Values estimated by a neural network for real and hypothetical materials (not simulated directly).

PtCu3Sr2Ge4 (No. 132); ML-r²SCAN; interband imaginary permittivity ε″ at 5 eV 7.3
AcKO3 (P222); ML-r²SCAN; electron polaron coupling constant α 4
In8Ag3Ca3 (No. 71); ML-r²SCAN; absorption cross section per unit volume of a small sphere in water from 400 to 700 nm 12 μm²/μm³
a-Ga11La67Se22; ML-r²SCAN+rVV10 (remark: a learned potential made the glass); mean bond length 3.23 Å